# Values estimated by a neural network for known or invented materials (not simulated directly)

formula	theory	remark	result
MgO (100)/Sm₂O₂Te (103) stack	ML-r2SCAN+rVV10 with HSE06 band edges	4f levels left out	valence band offset Ev(MgO) − Ev(Sm₂O₂Te) -2.6 eV
La₂Si₂O₇ (011)/HfSe₂ (0001) stack	ML-r2SCAN+rVV10 with HSE06 band edges	-	valence band offset Ev(La₂Si₂O₇) − Ev(HfSe₂) -0.3 eV